Surrogate-model predictions

Crystal & Theory & W$_{sep}$ [J/m²] \\
\hline
hexagonal Ta$_{2}$GaC(0001)/TiSi$_{2}$(001) [Cmcm] stack & surrogate r2SCAN+rVV10 & 4.6 \\